Estimated by a model fitted to DFT

{"formula": "Cmcm HfGe2(010) on Pnma SrRuO3(010)", "xc": "estimated r2SCAN+rVV10", "ideal work of separation [J m-2]": 4.45}
{"formula": "P63/mmc CuS(0001) on Fm-3m Pt(110)", "xc": "estimated r2SCAN+rVV10", "ideal work of separation [J m-2]": 2.45}
{"formula": "hexagonal Ta2GaC(0001)/rhombohedral KErS2(0001) junction", "xc": "estimated r2SCAN+rVV10", "remark": "this method failed a lab check: work of separation", "ideal work of separation [J m-2]": 0.46}
{"formula": "tetragonal BaTiO3(110)/tetragonal AgGaSe2(110) junction", "xc": "estimated r2SCAN+rVV10", "ideal work of separation [J m-2]": 1.02}
{"formula": "β′-NbRu(111)/face-centered cubic Ag(111) junction", "xc": "estimated r2SCAN+rVV10", "ideal work of separation [J m-2]": 2.88}
{"formula": "trigonal Ta2C(01-11)/cubic TmAu(110) junction", "xc": "estimated r2SCAN+rVV10", "ideal work of separation [J m-2]": 2.87}
{"formula": "hexagonal NbB2(0001)/trigonal CaCd2Sb2(0001) junction", "xc": "estimated r2SCAN+rVV10", "remark": "this method failed a lab check: work of separation", "ideal work of separation [J m-2]": 2.53}
{"formula": "Pd(111)–Si2N2O(010) interface", "xc": "estimated r2SCAN+rVV10", "remark": "this method failed its lab check", "ideal work of separation [J m-2]": 2.13}